Calculated results with some random noise added

When a nearest-neighbor pair of strontium replacing a hafnium atom and strontium in place of one hafnium atom in monoclinic HfO2 is calculated with approximate HSE06 (remark: the host may rearrange around Sr_Hf–Sr_Hf(0); the host may rearrange around Sr_Hf(0)), the fixed-charge binding energy for Sr_Hf(0) + Sr_Hf(0) → Sr_Hf–Sr_Hf(0) is 1.45 eV.

When Mg on the Si site paired with P replacing a C atom in 4H-SiC is calculated with approximate HSE06, the binding energy (positive if they attract) (between neutral defects) is 3.33 eV.